Surrogate-model predictions

At the ML-predicted HSE06 level, interstitial Ge atoms, q = 0 in LiTaO3 (rhombohedral) shows a migration barrier of 0.7 eV.
According to surrogate HSE06, the V_Ga-V_Ga complex in β-Ga2O3 has a binding energy with pair and constituents neutral of 1.65 eV.
According to ML-estimated HSE06, Be on Ge's site next to P on Ge's site in SiGe, ordered as zinc blende (the real alloy is random) has a binding energy (positive if they attract) (Be_Ge(-2) + P_Ge(+1) → Be_Ge–P_Ge(-1)) of 0.59 eV.
At the ML-HSE06 level, Ta on Hf's site next to Ti on Hf's site in monoclinic HfO2 shows an equilibrium binding energy at the conduction band's bottom of -0.31 eV.
According to ML-estimated HSE06, Y substituting for Zn paired with a vacant In site at nearest-neighbour distance in InGaZnO4 [P2/m] (an ordered alloy) has a binding energy associated with Y_Zn(+1) + v_In(0) → Y_Zn–v_In(+1) of 0.37 eV.
At the ML-HSE06 level, substitutional Nb on the Zn site as a nearest neighbour of the Mg-on-Zn substitution in wurtzite ZnO shows an association energy for Mg_Zn(0) + Nb_Zn(+3) → Mg_Zn–Nb_Zn(+3) of 0 eV.
According to ML-predicted HSE06, a H_i interstitial beside a Sn_Cd substitution in sphalerite-type CdTe has a defect-pair binding energy for Sn_Cd(+2) + H_i(+1) → Sn_Cd–H_i(+3) of -0.53 eV.
At the ML-predicted r2SCAN level, B_Ni–V_Ni pair in NiSi (orthorhombic) shows a migration barrier of 2.2 eV.
According to ML-predicted HSE06, a nearest-neighbor pair of a missing C atom and a Ge_Si substitution in 3C-SiC has a charge-neutral pair binding energy of 0.45 eV.
At the ML-estimated HSE06 level, the Ga_Zr-Na_Zr pair in baddeleyite (ZrO2) shows a E_B (neutral) of 1.78 eV.
According to surrogate HSE06, Se at a site normally held by Si adjacent to the O_Si substitutional defect in silicon has a binding energy (positive if they attract) (O_Si(+1) + Se_Si(+1) → O_Si–Se_Si(+2)) of 2.27 eV.
At the ML-predicted HSE06 level, the Hf-on-In substitution as a nearest neighbour of a single In vacancy in bixbyite In2O3 [Ia-3] (remark: shallow levels aren't counted) shows a transition level below conduction band (+1/-2) of 0.86 eV.
At the ML-r2SCAN level, interstitial P diffusion in YOF [R-3m] (rhombohedral, charge +1) shows an activation energy for migration of 1.24 eV.
According to ML-HSE06, F substituting for N paired with the Li_i defect at nearest-neighbour distance in orthorhombic Si2N2O has a binding energy (positive if they attract) (between neutral defects) of 2.12 eV.
According to ML-HSE06, a complex of a Sr atom occupying a Hf site and a Cu_i interstitial in HfZrO4 [Pc] (an ordered alloy) (remark: shallow levels aren't counted) has a transition level above valence band (-1/-3) of 4.98 eV.
At the estimated HSE06 level, substitutional Ga on the Ge sublattice paired with a K atom at an interstitial site in rutile GeO2 shows a fixed-charge binding energy for Ga_Ge(-1) + K_i(+1) → Ga_Ge–K_i(0) of 0.54 eV.